The (110) surface plane of La4C3 (space group I-43d) was studied in ML-r²SCAN, where its E_surf equals 0.9 J m⁻².
Within ML-r²SCAN, the (211) surface plane of TmRh3C (space group Pm-3m) is found to have an E_surf of 2.1 J m⁻².